Approximate values from a learned model for possibly hypothetical materials (not simulated directly):

ML-r2SCAN+rVV10 with HSE06 band edges run on body-centered tetragonal indium (001)/half-Heusler VFeSb (110) Schottky contact (remark: this method failed a lab check) finished: electron barrier = 0.62 eV
ML-r2SCAN+rVV10 with HSE06 band edges run on tetragonal Zr5Te4 (100)/cubic lithium antimonide (111) Schottky contact (remark: this method failed a lab check) finished: electron barrier = 0.87 eV
ML-r2SCAN+rVV10 with HSE06 band edges run on hexagonal cobalt (0001)/rhombohedral sodium lutetium sulfide (10-14) Schottky contact (remark: this method failed a lab check) finished: electron barrier = 0.81 eV
ML-r2SCAN+rVV10 with HSE06 band edges run on Fm-3m Al(110) on Pnnm FeSe2(101) (remark: this method failed a lab check) finished: electron barrier = 1.09 eV
ML-r2SCAN+rVV10 with HSE06 band edges run on hexagonal magnesium (10-11)/cubic gadolinium gallium garnet (110) Schottky contact (remark: this method failed a lab check; 4f levels left out) finished: electron barrier = 0.87 eV
ML-r2SCAN+rVV10 with HSE06 band edges run on hexagonal tantalum diboride (10-11)/rhombohedral SnSb2Te4 (0001) Schottky contact (remark: this method failed a lab check) finished: electron barrier = -0.23 eV
ML-r2SCAN+rVV10 with HSE06 band edges run on hexagonal Ta2GaC (0001)/eulytite-type bismuth germanate (110) Schottky contact (remark: this method failed a lab check) finished: electron barrier = 1.82 eV
ML-r2SCAN+rVV10 with HSE06 band edges run on Fm-3m Ag(100) on P3121 GaPO4(10-12), fit 2 (remark: this method failed a lab check) finished: electron barrier = 2.69 eV